Properties predicted by machine learning for materials that may not exist

At the ML-r2SCAN+rVV10 level, monolayer MoSSe (S side down) on an IrO2(110) electrode shows a Wad (unrelaxed) of 0.52 J/m2.
According to ML-r2SCAN+rVV10, amorphous SiBON (26.4 at.% Si, 10.8 at.% B, 50.2 at.% O and 12.6 at.% N) (remark: a learned potential made the glass) has a gravimetric density of 2.24 g cm⁻³.
According to ML-DFT-r2SCAN, IrGe on InGaP2(001) has an areal energy density of the interface of 0.80 J/m2.
According to ML-DFT-r2SCAN, K and V on each other's sites in KV5Se8 (space group C2/m) (charge: 0) has a swap energy ΔE_swap for two nearby atoms of 3.44 eV.
According to ML-DFT-r2SCAN, CuNiCr2O8 (space group P-1) has a shear modulus G of 42.4 GPa.
According to ML-DFT-r2SCAN, KBaY5Si2O13 (space group Cm) has an ε(0) of 14.4.
According to ML-r2SCAN with HSE06's shift, amorphous As–Sb–Te (9 at.% As, 13 at.% Sb and 78 at.% Te) (remark: a learned potential made the glass; this method failed a lab check) has a predicted Tauc bandgap Eg of 0.51 eV.
According to ML-DFT-r2SCAN, Ca2Cu2Ag (space group C2/c) has a bulk modulus B of 52 GPa.